A fitted model's guesses for real and hypothetical materials

ML-r²SCAN+rVV10 predicts that non-crystalline Fe0.71H0.29 (mass density 2.279 g cm⁻³) (remark: a learned potential made the glass) has a Young's modulus of 186 GPa.
ML-r²SCAN+rVV10 gives non-crystalline NbAlBOxNy (Nb:Al:B = 59:22:19, O:N = 40:60) (remark: a learned potential made the glass) a Young's modulus of 140 GPa.
ML-r²SCAN+rVV10 predicts that non-crystalline SiZrOxNy (Si:Zr = 92:8, O:N = 36:64) (remark: a learned potential made the glass) has a Young's modulus of 185 GPa.
ML-DFT (r2SCAN) gives a-Ir0.78Ta0.19Hf0.03 (remark: a learned potential made the glass; the modulus is about 15% above a fully relaxed glass's) a Young's modulus of 192 GPa.
ML-r²SCAN+rVV10 predicts that amorphous Al83Hf17 oxynitride with 50% N (remark: a learned potential made the glass) has a Young's modulus of 187 GPa.
ML-r²SCAN+rVV10 predicts that amorphous Ti80La13Nb7 oxide (remark: a learned potential made the glass) has a Young's modulus of 114 GPa.
ML-r²SCAN+rVV10 gives amorphous In61As28Si11 oxide (remark: a learned potential made the glass) a Young's modulus of 89 GPa.
ML-r²SCAN+rVV10 gives non-crystalline Pd0.04Ge0.58Sb0.14S0.24 (remark: a learned potential made the glass) a Young's modulus of 54 GPa.
ML-r²SCAN+rVV10 predicts that non-crystalline Si0.91Al0.05Ge0.04O1.975 (remark: a learned potential made the glass) has a Young's modulus of 68 GPa.
ML-DFT (r2SCAN) predicts that a-W0.47Ni0.31Co0.13B0.09 (remark: a learned potential made the glass; the modulus is about 15% above a fully relaxed glass's) has a Young's modulus of 199 GPa.
ML-r²SCAN+rVV10 gives non-crystalline carbon-hydrogen (70 at.% C and 30 at.% H, mass density 1.914 g cm⁻³) (remark: a learned potential made the glass) a Young's modulus of 153 GPa.
ML-r²SCAN+rVV10 predicts that non-crystalline In0.48Sn0.38P0.14O1.83 (remark: a learned potential made the glass) has a Young's modulus of 103 GPa.